| crystal | theory | remark | dens. [g/cm3] |
|---|---|---|---|
| a-Al16As25Se59 | ML-r2SCAN+rVV10 | a learned potential made the glass | 4.21 |
| Fe79Mg21 metallic glass | ML-r²SCAN | a learned potential made the glass | 6.08 |
| amorphous Fe37Ba33Hf30 oxynitride with 76% N | ML-r2SCAN+rVV10 | a learned potential made the glass | 6.72 |
| Fe74W5B21 metallic glass | ML-r²SCAN | a learned potential made the glass | 8.23 |